Surrogate-model predictions

Formula  Method  Remark  Separation work [J/m2]
Nb3Se4(10-10) grown on NbAu2(10-11)  ML-estimated r2SCAN+rVV10  -  1.82
Sc5Si3(10-10) grown on ZnSe(110)  ML-estimated r2SCAN+rVV10  this method failed a lab check: work of separation  1.89
δ-NbN(100) grown on YSi(001)  ML-estimated r2SCAN+rVV10  -  1.64
ZnTe(110) grown on CdF2(110)  ML-estimated r2SCAN+rVV10  -  0.56
FeSn(10-10) grown on Nb3B2(111)  ML-estimated r2SCAN+rVV10  -  3.77
BaNbO3(111) grown on NaBiO3(0001)  ML-estimated r2SCAN+rVV10  this method failed a lab check: work of separation  6.86
P6222 NbGe2(10-10) on Pbcn AlTaO4(010)  ML-estimated r2SCAN+rVV10  this method failed a lab check: work of separation  1.5
Cmcm NiB(010) on Fd-3m NdMg2(110)  ML-estimated r2SCAN+rVV10  -  2.71